Surrogate-model predictions

[surrogate r2SCAN+rVV10] TiRu(110) (Pm-3m)/CaCd2As2(0001) (P-3m1) interface (remark: this method failed a lab check: work of separation): work of separation W_sep = 1.89 J m⁻²
[surrogate r2SCAN+rVV10] Si(111) (Fd-3m)/MgV2O6(001) (C2/m) interface: work of separation W_sep = 1.38 J m⁻²
[surrogate r2SCAN+rVV10] AgGaTe2(101) (I-42d)/SrS(100) (Fm-3m) interface: work of separation W_sep = 0.34 J m⁻²
[surrogate r2SCAN+rVV10] Nb3Ge(111) (Pm-3n)/YH2(111) (Fm-3m) interface: work of separation W_sep = 2.35 J m⁻²
[surrogate r2SCAN+rVV10] Ta2B(001) (I4/mcm)/FeAl3Si2(001) (Pbcn) interface: work of separation W_sep = 4.39 J m⁻²
[surrogate r2SCAN+rVV10] La(001) on SiO2(110) (rutile type) (remark: this method failed a lab check: a work of adhesion's change between two substrates): work of separation W_sep = 1.71 J m⁻²
[surrogate r2SCAN+rVV10] Pnma ZrGe(010) on P-421m AgYTe2(001) (remark: this method failed a lab check: work of separation): work of separation W_sep = 0.95 J m⁻²
[surrogate r2SCAN+rVV10] PtTe(0001) (R-3m)/LiF(100) (Fm-3m) interface (remark: this method failed a lab check: work of separation): work of separation W_sep = 0.22 J m⁻²
[surrogate r2SCAN+rVV10] GaSe(0001) (P-6m2)/ThSe2(100) (Pnma) interface: work of separation W_sep = 0.18 J m⁻²
[surrogate r2SCAN+rVV10] BaHI(001) (P4/nmm)/BP(110) (F-43m) interface: work of separation W_sep = 0.33 J m⁻²
[surrogate r2SCAN+rVV10] Pmmn Cu3Sn(100) on I41md TaP(001): work of separation W_sep = 3.72 J m⁻²
[surrogate r2SCAN+rVV10] R-3m BaTiF6(10-10) on P63mc CdSe(11-20): work of separation W_sep = 0.3 J m⁻²
[surrogate r2SCAN+rVV10] MgGeN2(010) (Pna21)/CdP2(110) (Pna21) interface: work of separation W_sep = 0.83 J m⁻²
[surrogate r2SCAN+rVV10] Cr3C(001) (Pnma)/TiS3(101) (P21/m) interface (remark: this method failed a lab check: work of separation): work of separation W_sep = 3.93 J m⁻²
[surrogate r2SCAN+rVV10] RbYS2(0001) (R-3m)/Na2O(111) (Fm-3m) interface: work of separation W_sep = 0.27 J m⁻²
[surrogate r2SCAN+rVV10] TaB2(0001) (P6/mmm)/TaN(100) (Fm-3m) interface: work of separation W_sep = 4.02 J m⁻²
[surrogate r2SCAN+rVV10] Al(110) (Fm-3m)/MoS2(0001) (R3m) interface (remark: this method failed a lab check: work of separation): work of separation W_sep = 0.64 J m⁻²
[surrogate r2SCAN+rVV10] Mo2N(001) (I41/amd)/MgPd(100) (Pm-3m) interface: work of separation W_sep = 2.88 J m⁻²
[surrogate r2SCAN+rVV10] Zr3GeO8(001) (I-42m)/CdAs2O6(10-10) (P-31m) interface: work of separation W_sep = 2.39 J m⁻²
[surrogate r2SCAN+rVV10] TiC(100) (Fm-3m)/RbSmS2(10-14) (R-3m) interface (remark: this method failed a lab check: work of separation): work of separation W_sep = 0.73 J m⁻²
[surrogate r2SCAN+rVV10] LiZn(100) (Fd-3m)/ThSe(100) (Fm-3m) interface: work of separation W_sep = 1.13 J m⁻²
[surrogate r2SCAN+rVV10] ThNi2(10-11) (P6/mmm)/TbHg(110) (Pm-3m) interface: work of separation W_sep = 2.49 J m⁻²
[surrogate r2SCAN+rVV10] In(101) (I4/mmm)/HfO2(10-1) (P21/c) interface (remark: this method failed a lab check: work of separation): work of separation W_sep = 0.64 J m⁻²
[surrogate r2SCAN+rVV10] Fm-3m ThGe(100) on Pm-3m BaNbO3(110): work of separation W_sep = 1.72 J m⁻²